Compound  Method  Remark  Work of separation [J/m^2]
Sb(0001) on ZnGa2O4(001) (spinel structure)  ML-r²SCAN+rVV10  this method failed a lab check  0.48
Os(0001) in contact with YF3(010)  ML-r²SCAN+rVV10  this method failed a lab check  0.49
Pb(111) in contact with La2SiO5(−101)  ML-r²SCAN+rVV10  this method failed a lab check  0.49
Ru(0001) in contact with Mo2C(101)  ML-r²SCAN+rVV10  this method failed a lab check  4.55
Pb(001) in contact with Ta-terminated Ta2B(001)  ML-r²SCAN+rVV10  this method failed a lab check  2.45
Mo(110) in contact with Mo2N(101)  ML-r²SCAN+rVV10  this method failed a lab check  4.63
CuPd(110) in contact with KCl(001)  ML-r²SCAN+rVV10  this method failed a lab check  0.52
Ir(001) in contact with Mg-terminated MgB2(0001)  ML-r²SCAN+rVV10  this method failed a lab check  4.75
Pt(001) in contact with NiSi(210)  ML-r²SCAN+rVV10  this method failed a lab check  4.45
TiN(001) in contact with V-terminated SrVO3(001)  ML-r²SCAN+rVV10  this method failed a lab check  2.07
Pt(111) in contact with MoO2(100)  ML-r²SCAN+rVV10  this method failed a lab check  1.72
Sb(0001) in contact with V-terminated V3Si(001)  ML-r²SCAN+rVV10  this method failed a lab check  2.02
TiAl(101) in contact with TaC(001)  ML-r²SCAN+rVV10  this method failed a lab check  2.80
Ti(0001) on MoB2(10−14) (rhombohedral MoB2 structure)  ML-r²SCAN+rVV10  this method failed a lab check  5.24
Al(001) in contact with Nb2C(01−11)  ML-r²SCAN+rVV10  this method failed a lab check  3.15
Ca(111) in contact with Ta-terminated tungsten carbide-type TaN(10−11)  ML-r²SCAN+rVV10  this method failed a lab check  2.27
Re(0001) in contact with VN(110)  ML-r²SCAN+rVV10  this method failed a lab check  4.35
Al(111) on Mo2C(101) (ζ-Fe2N structure)  ML-r²SCAN+rVV10  this method failed a lab check  3.42
Ru(0001) in contact with V-terminated SrVO3(001)  ML-r²SCAN+rVV10  this method failed a lab check  2.33
Sn(100) on HfSi(210) (FeB structure)  ML-r²SCAN+rVV10  this method failed a lab check  1.61
In(101) in contact with LiCl(001)  ML-r²SCAN+rVV10  this method failed a lab check  0.25
Co(0001) in contact with LiAlO2(100)  ML-r²SCAN+rVV10  this method failed a lab check  0.63
Na(110) in contact with LaGaO3(120)  ML-r²SCAN+rVV10  this method failed a lab check  0.94
Pd(111) on PtSi(011) (MnP structure)  ML-r²SCAN+rVV10  this method failed a lab check  3.63